Estimates, from a fitted model

Columns: ML-estimated lattice constant a [Å]; ML-estimated highest optical mode frequency [meV]; ML-estimated thermal conductivity λ [W/(m K)]; ML-estimated bulk modulus [gigapascals]
Pm-3m Cs3HO: 5.915 80 0.76 12.5
Ca4F6O (P4_2/nmc, tetragonal): 6.61 57 3.9 85
Zr2K (Fd-3m, cubic): 6.38 26 14 34.6
Hg4Ag7 (P3m1, trigonal): 5.661 19 67 77
Cs0.03Rb0.97ScF4 (P3_1, trigonal): 6.89 67 2.0 42.1
F-43m Dy2.59CoMg2.41: 11.19 32 5.5 52
CrGe2 (I4_1/amd, tetragonal): 4.867 32 6.4 115
P4/mnc Sb3S12Cl: 8.92 57 1.0 16.8
R32 ErNd3B4O12: 9.47 160 2.2 141
MgZr (Im-3m, cubic): 3.317 31 26 63
LuC3 (I4/mmm, tetragonal): 4.148 240 27 113
P6/mmm Ce15.7Ta0.6Co61.02Ni6.78Cu15.9: 5.127 40 15 143
P63mc Mg4Mn7Si23: 5.526 55 9 124
Al0.5Zr0.5Ru (Pm-3m, cubic): 5.802 37 37 207
potassium hexachlorohafnate(IV) (Fm-3m, cubic): 9.82 41 1.0 15.8
RbVF2.4Cl0.6 (P6_3/mmc, hexagonal): 4.794 57 1.8 45.5
TlIn2NaSe4 (I-42d, tetragonal): 7.87 28 0.58 27.8
Fm-3m ZrAlCu2: 6.139 34 38 125
Al3GdO2 (P6/mmm, hexagonal): 4.207 63 12 107
Gd23Ba6 (Fm-3m, cubic): 6.006 13 3.4 22.5
Mn5Si0.95P0.05B2 (I4/mcm, tetragonal): 5.604 77 11 168
Be12Ta (I4/mmm, tetragonal): 7.60 110 56 141
Pm-3m RhCo3: 3.122 31 100 197
Zn6Sm2Si3 (P-62m, hexagonal): 7.66 40 7.3 85
WSm3O6Br3 (P6_3/m, hexagonal): 9.17 91 1.2 96
GeBi3SbSe7 (P-3m1, trigonal): 4.113 25 0.66 45.0
LuSi4 (P4/mbm, tetragonal): 6.68 55 23 98
ErB4Al4 (I4_1/acd, tetragonal): 5.551 97 42 137
La2GeN2O2 (P-3m1, trigonal): 5.208 110 3.6 114
Si12TeOs4 (Im-3, cubic): 7.10 59 10 177
CoCa3N3 (P4/mmm, tetragonal): 4.973 110 3.8 82
P42/mbc Ba2GeSb4O10: 9.65 97 1.2 45.1